Approximate values from a learned model for real and hypothetical materials:

When amorphous Ti-Ge-Mg-O (cation ratio Ti:Ge:Mg = 44:35:21) is calculated with ML-r2SCAN+rVV10 (remark: a learned potential made the glass), the density is 3.9 g/cm^3.
When amorphous Hf67Ag33 oxide is calculated with ML-r2SCAN+rVV10 (remark: a learned potential made the glass), the density is 9.3 g/cm^3.
We ran ML-r2SCAN+rVV10 on amorphous Si/Al-doped Bi2O3 (16 cation % Si and 7 cation % Al) (remark: a learned potential made the glass) and found that its density is 7.5 g/cm^3.
When amorphous Mg48Ta37B15 oxynitride with 37% N is calculated with ML-r2SCAN+rVV10 (remark: a learned potential made the glass), the density is 6.0 g/cm^3.
We ran ML-r2SCAN+rVV10 on amorphous (Al0.82Ga0.18)2O3 (remark: a learned potential made the glass) and found that its density is 3.6 g/cm^3.
We ran ML-r2SCAN+rVV10 on amorphous Si-Zn-Pb-O (cation ratio Si:Zn:Pb = 43:36:21) (remark: a learned potential made the glass) and found that its density is 4.9 g/cm^3.
We ran ML-r2SCAN+rVV10 on amorphous Si/Ga-doped B2O3 (13 cation % Si and 9 cation % Ga) (remark: a learned potential made the glass) and found that its density is 2.1 g/cm^3.
We ran ML-r2SCAN+rVV10 on amorphous Nb-doped SiO2 (14 cation % Nb) (remark: a learned potential made the glass) and found that its density is 2.5 g/cm^3.
We ran ML-r2SCAN+rVV10 on amorphous Si27.9Mg14.4O32.9N24.8 (remark: a learned potential made the glass) and found that its density is 2.8 g/cm^3.
When amorphous Zn/B-doped SiO2 (12 cation % Zn and 11 cation % B) is calculated with ML-r2SCAN+rVV10 (remark: a learned potential made the glass), the density is 2.4 g/cm^3.
When amorphous Zr23.2Si14.2O37.5N25 is calculated with ML-r2SCAN+rVV10 (remark: a learned potential made the glass), the density is 4.6 g/cm^3.
When amorphous hafnium-tellurium-sulfur (15 at.% Hf, 38 at.% Te and 47 at.% S) is calculated with ML-r2SCAN+rVV10 (remark: a learned potential made the glass), the density is 5.1 g/cm^3.
We ran ML-r2SCAN+rVV10 on amorphous Y-Si-Hf-Ga-O (cation ratio Y:Si:Hf:Ga = 50:18:16:16) (remark: a learned potential made the glass) and found that its density is 5.5 g/cm^3.
We ran ML-r2SCAN+rVV10 on amorphous Si21.1Hf10.2Zr5.1O45.9N17.8 (remark: a learned potential made the glass) and found that its density is 5.0 g/cm^3.
We ran ML-r2SCAN+rVV10 on amorphous Ba-Hf-Al-O (cation ratio Ba:Hf:Al = 38:31:31) (remark: a learned potential made the glass) and found that its density is 5.8 g/cm^3.
When amorphous yttrium-tantalum-silicon (17 at.% Y, 4 at.% Ta and 79 at.% Si) is calculated with ML-DFT (r2SCAN) (remark: a learned potential made the glass), the density is 4.4 g/cm^3.